# Surrogate-model predictions for known or invented materials

## monoclinic Si₄H₃NO₃ (P2₁/c, no. 14)
ML-r2SCAN+rVV10 results
hole density of states mass: 5 m_e

## cubic Mn₂HfO₇ (Pa3̄, no. 205)
ML-DFT-r2SCAN results
cohesive energy: 5.4 eV/atom